Approximate values from a learned model for possibly hypothetical materials (not simulated directly).

Calculations on Cs2CuGaCl6 in Cm with ML-r2SCAN+rVV10 yield a predicted band gap of 1.88 eV.

Calculations on In5Ta2O12 in C2/m with ML-r2SCAN (remark: without LO-TO splitting) yield a highest zone-center phonon frequency of 786 cm-1.

With ML-PBEsol, we obtain for K6OBr3 in #167 a phonon-limited resistivity at 300 K of 49 μΩ cm.

With ML-r2SCAN+U, we obtain for the (01-12) surface of NiSnO3 in R-3 (from the bulk band edges) an ionization energy of 6.61 eV.

With ML-r2SCAN, we obtain for a film of Zn3Ba on a-HfO2, interfacial oxygen 2 nm⁻² (remark: a learned potential made the glass; this method failed a lab check) an effective work function of 3.49 eV.

Calculations on the (0001) surface of Ti5N6 in R-3m with ML-r2SCAN yield a work function of 6.29 eV.

Calculations on Ho2YNi2 in #127 with ML-r2SCAN yield a plasma frequency of 2.76 eV.

Calculations on AlGaN (Al content 62.5%)/Mg0.0625Cd0.0625Zn0.875O, pseudomorphic on GaN(0001) with ML-HSE06+SOC (remark: this method failed a lab check) yield an electron barrier from the first layer into the second of -1.22 eV.

Calculations on NaTa0.5Sb0.5O3/PbTi0.5Ge0.5O3 on LaScO3(001) with an ML model of a dielectric-dependent hybrid+SOC (remark: this method failed a lab check) yield a hole barrier from the first layer into the second of -1.30 eV.

With ML-HSE06+SOC, we obtain for In0.625Ga0.375As0.4375P0.5625/CdSeTe (Te content 31.25%), pseudomorphic on InP(110) (remark: this method failed a lab check) an electron barrier from the first layer into the second of 0.08 eV.

With ML-r2SCAN+rVV10, we obtain for BaSn3S4 in #166 a shear modulus of 28.1 GPa.

Calculations on Nb2O5 in #43 with ML-r2SCAN yield a static dielectric constant of 31.9.

With ML-r2SCAN+rVV10 with HSE06 band edges, we obtain for interstitial S (S(i)) in SrAuScS3 in #62 (in the growth environment that most promotes this defect) (remark: further charges may be stable) a formation energy with Fermi level in mid gap of 1.47 eV.

Calculations on a (130)-oriented surface of Y6AlS4 in #63 with ML-PBEsol yield a work function of 3.01 eV.

With ML-r2SCAN+rVV10, we obtain for the Co2FeSi(111)/silver aluminum telluride (101) interface (remark: this method failed a lab check) a work of separation of 2.14 J/m².

With ML-r2SCAN+rVV10, we obtain for amorphous Ge0.23Sb0.16Te0.11Se0.5 (remark: a learned potential made the glass) a formation energy of -0.14 eV/atom.

With ML-r2SCAN+rVV10, we obtain for V(110) on Co-ended CoSi(111) (FeSi structure) (remark: this method failed a lab check) a work of separation of 4.77 J/m².

With ML-r2SCAN+rVV10, we obtain for the hexagonal carbon(0001)/InGaAs2(100) [zincblende (110)] interface, fit 4 (remark: this method failed a lab check) a work of separation of 0.24 J/m².

Calculations on Y4Co3AsS5 in #71 with ML-r2SCAN+rVV10 yield a bulk modulus of 95 GPa.

Calculations on amorphous In48Sn29Al23 oxide with ML-r2SCAN with HSE06's shift (remark: a learned potential made the glass; this method failed a lab check) yield a predicted Tauc gap of 2.52 eV.

With ML-r2SCAN+rVV10, we obtain for Ibam Ba2ZnAs2(110) on F-43m CdS(110) (remark: this method failed a lab check) a work of separation of 0.76 J/m².

With ML-r2SCAN, we obtain for a (11-20)-oriented surface of Rh7MnB16 in #187 a work function of 4.90 eV.

With ML-r2SCAN, we obtain for Be4B6O12Se in P63mc an electronic permittivity by r2SCAN of 3.16.

With ML-r2SCAN+rVV10 with HSE06 band edges, we obtain for the niobium phosphide (101)/germanium selenide (100) contact (remark: this method failed a lab check) an electron barrier of 0.53 eV.